Estimated by a model fitted to DFT

compound & method & remark & work of separation [J/m²] \\
\hline
I-42d CuAlTe2(001) on P-3m1 Mg3Sb2(10-11) & ML-r2SCAN+rVV10 & - & 0.35 \\
P6/mmm YB2(10-11) on P42/mnm SnO2(100) & ML-r2SCAN+rVV10 & this method failed a lab check: work of separation & 4.35 \\
orthorhombic SrZnO₂ (001) on a fluorite ThO₂ (111) substrate & ML-r2SCAN+rVV10 & - & 1.5 \\
Cu3Au-type PaIr₃ (100) on a mullite-type Bi₂Al₄O₉ (001) substrate & ML-r2SCAN+rVV10 & this method failed a lab check: work of separation & 1.93 \\
TiSi₂ (021) [Cmcm] on an antifluorite Rh₂P (111) substrate & ML-r2SCAN+rVV10 & - & 2.98 \\
tetragonal TiAl₃ (101) on a tetragonal MgF₂ (101) substrate & ML-r2SCAN+rVV10 & this method failed a lab check: work of separation & 0.73 \\
I4/mcm TiSb2(112) on Pbam Ca2SnO4(010) & ML-r2SCAN+rVV10 & this method failed a lab check: work of separation & 2.07 \\
Pm-3m ZrRh3(100) on Fm-3m LaSe(100) & ML-r2SCAN+rVV10 & - & 2.74 \\
tetragonal ZrO₂ (101) on a hexagonal LiO (0001) substrate & ML-r2SCAN+rVV10 & - & 0.74 \\
ilmenite-type CaSnO₃ (011̄2) on a trigonal HfS₂ (0001) substrate & ML-r2SCAN+rVV10 & - & 0.37 \\
tetragonal TiAl (001) on a cubic SrPd₂ (100) substrate & ML-r2SCAN+rVV10 & - & 3.63 \\
CsCl-type SmRh (111) on a bcc Li (110) substrate & ML-r2SCAN+rVV10 & - & 2.02 \\